ML estimates for materials that may not exist (not calculations)

Crystal & Space group & Method & Birefringence Δn \\
\hline
Au$_{4}$SeO$_{5}$ & Pmmn, orthorhombic & ML-HSE06 & 0.448 \\
Na$_{3}$La$_{3}$Al$_{2}$Bi$_{4}$Sb$_{10}$O$_{41}$ & P23, cubic & ML-r²SCAN, of the electrons alone, at long wavelengths & 0.010 \\
Zn3CdO4 & Pm-3m & ML-HSE06 & 0.000 \\
PrOI & P4/nmm & ML-HSE06 & 0.144 \\
La$_{2}$O$_{2}$(O$_{2}$) & P$\bar{1}$, triclinic & ML-r²SCAN, of the electrons alone, at long wavelengths & 0.118 \\
Na2Ge2S6 & Immm & ML-HSE06 & 0.333 \\
CsK$_{2}$Ca$_{3}$H$_{9}$ & Pm$\bar{3}$m, cubic & ML-HSE06 & 0.000 \\
MgSeO$_{3}$ & Pbca, orthorhombic & ML-HSE06 & 0.104 \\
AgAlTe$_{2}$Se$_{6}$ & P$\bar{3}$1c, trigonal & ML-r²SCAN and r²SCAN+rVV10 & 0.990 \\
Al$_{3}$Ge$_{6}$H$_{7}$S$_{4}$O$_{9}$ & C222, orthorhombic & ML-HSE06 & 0.056 \\
K2MgP2F14 & R-3 & ML-HSE06 & 0.001 \\
SrAl2O4 & Ama2 & ML-r2SCAN & 0.015 \\